Learned estimates of DFT results:

Within ML-r2SCAN, a Ru3Lu gate on amorphous Al2O3, with 2 O/nm² at the interface (remark: a learned potential made the glass) is found to have an unrelaxed interfacial separation energy per unit area of 2.99 J m⁻². a largely disordered La gate on amorphous ZrO2 was studied in ML-r2SCAN (remark: a learned potential made the glass), where its unrelaxed interfacial separation energy per unit area equals 4.24 J m⁻². a BiLa gate on amorphous Al2O3, with 4.5 O/nm² at the interface was studied in ML-r2SCAN (remark: a learned potential made the glass), where its unrelaxed interfacial separation energy per unit area equals 2.70 J m⁻². Within ML-r2SCAN, Ru3Mn on amorphous SiO2 (remark: a learned potential made the glass) is found to have an unrelaxed interfacial separation energy per unit area of 0.94 J m⁻². a Sc3Ir gate on amorphous ZrO2 was studied in ML-r2SCAN (remark: a learned potential made the glass), where its unrelaxed interfacial separation energy per unit area equals 4.16 J m⁻². Within ML-r2SCAN, an AuRu gate on amorphous Al2O3 (remark: a learned potential made the glass) is found to have an unrelaxed interfacial separation energy per unit area of 0.52 J m⁻². crystalline Ta3Cd on amorphous ZrO2 was studied in ML-r2SCAN (remark: a learned potential made the glass), where its unrelaxed interfacial separation energy per unit area equals 3.25 J m⁻². a crystalline HfAlN2 gate on amorphous HfSiO4 was studied in ML-r2SCAN (remark: a learned potential made the glass), where its unrelaxed interfacial separation energy per unit area equals 2.36 J m⁻².